Machine-learning estimates:

With ML-r2SCAN+U, we obtain for orthorhombic SrMnIn2O6 (Cmmm, No. 65) an estimated bandgap volume deformation potential αV of -5.47 eV.
Calculations on tetragonal VMo7PdAu3 (P42mc, No. 105) with ML-r2SCAN yield a product of resistivity and electron mean free path along the most favourable axis of 10.8 ×10⁻¹⁶ Ω m².
With ML-r2SCAN+rVV10, we obtain for Sr2RhTiBi2 (Ibam) a ΔHf (incl. SOC) of -0.68 eV/atom.
Calculations on trigonal EuSrCu12O8 (P3121, No. 152) with ML-r2SCAN+U yield a volume of 13.8 Å³/atom.
With ML-r2SCAN+U, we obtain for B2MnTiO6 (P-1) a TD derived from the average phonon frequency of 1019 K.
Calculations on rhombohedral Rh2(SeO4)3 (R-3, No. 148) with ML-r2SCAN yield an ab-plane hole mass of 15.0 mₑ.
With ML-r2SCAN, we obtain for tetragonal InHf5Co4 (P4/mmm, No. 123) a root-mean-square Fermi velocity of 3.83 ×10⁵ m/s.
Calculations on monoclinic Li2YScTe4 (P2/m, No. 10) with ML-r2SCAN+rVV10 yield an elastic modulus of 60 GPa.
Calculations on rhombohedral MnCu4Zn3 (R-3m, No. 166) with ML-r2SCAN yield a R_min at the reflectivity dip of 44.6 %.
Calculations on orthorhombic TiBrOF (Immm, No. 71) with ML-r2SCAN+rVV10 yield a volume of 17.7 Å³/atom.
Calculations on the rhombohedral RbScTe2 (10-14) surface (R-3m, No. 166) with ML-r2SCAN+rVV10 yield a mean in-plane tensile surface stress of 0.46 N/m.
With ML-r2SCAN, we obtain for tetragonal Zr4Ru5I (P4/mmm, No. 123) a stiffness coefficient c66 of 74.1 GPa.
Calculations on monoclinic K2TiH2F8 (C2/m, No. 12) with ML-r2SCAN shifted to the HSE06 gap yield a photon energy hν at the 1 per micron onset of direct absorption of 7.21 eV.
With ML-r2SCAN+U, we obtain for monoclinic LiNi2P3O10 (P21/m, No. 11) an elastic modulus of 149 GPa.
Calculations on triclinic Sr2Tc2IBrO8 (P-1, No. 2) with ML-r2SCAN+rVV10 shifted to the HSE06 gap yield a direct absorption coefficient at 589 nm of 0.2 per μm.
Calculations on TlLiU2S5 (C2/m) (at 300 K) with ML-r2SCAN yield a percentage of the inverse lifetime of heat-carrying phonons due to four-phonon collisions of 16.5.
Calculations on MgScSn17 (R3m) with ML-r2SCAN yield a DOS at EF with SOC of 0.260 per eV per atom.
With ML-r2SCAN, we obtain for tetragonal SrMnIrAs2 (I-4m2, No. 119) a stiffness coefficient c66 of 32.3 GPa.
With ML-r2SCAN+rVV10, we obtain for monoclinic CsRb2HfIn3S8 (P2/m, No. 10) a ΔHf (incl. SOC) of -1.27 eV/atom.
Calculations on tetragonal Ca3Lu2Ag4P4W2O24 (I4mm, No. 107) with ML-r2SCAN yield a total magnetic moment per atom of 0.000 Bohr magnetons per atom.
Calculations on ZrPd2Pt5 (I4/mmm) with ML-r2SCAN yield a stiffness coefficient c12 of 198 GPa.
Calculations on Cs3AlF6 (I4/m) with ML-r2SCAN yield a total magnetic moment per atom of 0.000 Bohr magnetons per atom.
With ML-r2SCAN, we obtain for orthorhombic Y2Mg6AgAu3 (Cmce, No. 64) a quasi-static Q_LSPR (−ε1/ε2) at 633 nm of 0.96.
With ML-r2SCAN, we obtain for hexagonal LaTm6Al15In6Mo3 (P63/mmc, No. 194) an interband ε2 at 3 eV of 18.7.
With ML-r2SCAN, we obtain for orthorhombic ZrAuGe (Pnma, No. 62) a volume-normalized absorption cross section of a small nanosphere in water (400–700 nm) of 11.7 μm²/μm³.
Calculations on tetragonal NbS(PS4) (P4/n, No. 85) with ML-r2SCAN, of the electrons alone, at long wavelengths yield an index of refraction of 2.53.
With ML-r2SCAN+rVV10, we obtain for RbAsSeS2 (Immm) (at 300 K) a median mean free path of heat carriers of 4.6 nm.
With ML-r2SCAN, we obtain for tetragonal Se2LaMg2Ge2O8(AsO4) (I41/acd, No. 142) an elastic modulus of 139 GPa.
Calculations on trigonal Tl2Si2W2O6F7 (P31c, No. 159) with ML-HSE06 yield an estimated Eg^SOC of 2.16 eV.
Calculations on Fm-3m CaO(100) on Fd-3m Si(100), fit 2 with ML-r2SCAN+rVV10 with HSE06 band edges yield a conduction band offset (CaO relative to Si) of 1.08 eV.
With ML-r2SCAN+rVV10 and r2SCAN, we obtain for hexagonal BaP (P-62m, No. 189) a maximum thickness-mode electromechanical coupling coefficient k_t² of 0.18 %.
Calculations on tetragonal AgHfIrPt (I-4m2, No. 119) with ML-r2SCAN yield a smallest eigenvalue of the unscreened plasma frequency tensor of 4.15 eV.